Machine-learning estimates.

- cubic BAs(111)A/cubic BaSnO3(110) heterointerface: ML-r²SCAN+rVV10 with HSE06 band edges valence offset (film less substrate) 2.8 eV
- TlSnYF6 in P3: ML-r²SCAN+rVV10 electron effective mass 1.0 electron masses
- W-B-Si glass (23 at.% B and 4 at.% Si, balance W): ML-DFT-r2SCAN (remark: a learned potential made the glass; the modulus is about 15% above a fully relaxed glass's) Young's modulus 266 GPa
- Ga9H19C12N5 in Imm2: ML-DFT-HSE06 estimated band gap 2.7 eV